{"compound": "InxAl1−xSb (x = 0.1875)/InxGa1−xSb (x = 0.0625) interface on a (001) InAs substrate", "method": "ML-HSE06 + SOC", "predicted band gap of In0.0625Ga0.9375Sb [eV]": 0.517}
{"compound": "In0.8125Ga0.1875As0.6875P0.3125/InAs interface on a (001) InP substrate", "method": "ML-HSE06 + SOC", "predicted band gap of InAs [eV]": 0.335}
{"compound": "In0.375Ga0.625As/GaAs0.625P0.375 on AlP(001)", "method": "ML-HSE06 + SOC", "predicted band gap of GaAs0.625P0.375 [eV]": 1.81}
{"compound": "InxGa1−xP (x = 0.5)/ZnSe interface on a (001) GaAs substrate", "method": "ML-HSE06 + SOC", "predicted band gap of ZnSe [eV]": 2.32}
{"compound": "Si1−xGex (x = 0.90625)/Si1−xGex (x = 0.21875) interface on a (001) GaAs substrate", "method": "ML-HSE06 + SOC", "predicted band gap of Si0.78125Ge0.21875 [eV]": 0.74}
{"compound": "In0.125Al0.3125Ga0.5625N/Al0.3125Ga0.6875N on GaN(0001)", "method": "ML-HSE06 + SOC", "predicted band gap of Al0.3125Ga0.6875N [eV]": 3.82}
{"compound": "GaAs0.125P0.875/InAs0.125P0.875 on GaP(001)", "method": "ML-HSE06 + SOC", "predicted band gap of InAs0.125P0.875 [eV]": 1.08}
{"compound": "Zn0.75Mg0.25Se/Hg0.3125Zn0.6875S0.9375Se0.0625 on Zn0.625Mg0.375Se(001)", "method": "ML-HSE06 + SOC", "predicted band gap of Hg0.3125Zn0.6875S0.9375Se0.0625 [eV]": 1.79}
{"compound": "In0.625Ga0.375As/Al0.75Ga0.25As0.375P0.625 on GaP(001)", "method": "ML-HSE06 + SOC", "predicted band gap of Al0.75Ga0.25As0.375P0.625 [eV]": 1.90}
{"compound": "In0.5Al0.5As0.8125Sb0.1875/In0.375Al0.5625Ga0.0625As on InP(001)", "method": "ML-HSE06 + SOC", "predicted band gap of In0.375Al0.5625Ga0.0625As [eV]": 1.48}
{"compound": "MgSe/AlAs1−xSbx (x = 0.5) interface on a (001) GaSb substrate", "method": "ML-HSE06 + SOC", "predicted band gap of AlAs0.5Sb0.5 [eV]": 1.37}
{"compound": "In0.375Ga0.625As0.0625Sb0.9375/Hg0.5625Zn0.4375S0.8125Te0.1875 on GaSb(001)", "method": "ML-HSE06 + SOC", "predicted band gap of Hg0.5625Zn0.4375S0.8125Te0.1875 [eV]": 0.591}
{"compound": "InP/In0.1875Al0.8125As0.75Sb0.25 interface on a (001) In0.375Al0.625As substrate", "method": "ML-HSE06 + SOC", "predicted band gap of In0.1875Al0.8125As0.75Sb0.25 [eV]": 1.65}
{"compound": "GaAs1−xPx (x = 0.4375)/Hg0.1875Zn0.375Mg0.4375S0.4375Se0.5625 interface on a (001) AlAs0.375P0.625 substrate", "method": "ML-HSE06 + SOC", "predicted band gap of Hg0.1875Zn0.375Mg0.4375S0.4375Se0.5625 [eV]": 2.34}
{"compound": "MgS1−xSex (x = 0.125)/InP interface on a (110) InP substrate", "method": "ML-HSE06 + SOC", "predicted band gap of InP [eV]": 1.37}
{"compound": "In0.875Al0.125P/In0.8125Ga0.1875P on InP(001)", "method": "ML-HSE06 + SOC", "predicted band gap of In0.8125Ga0.1875P [eV]": 1.37}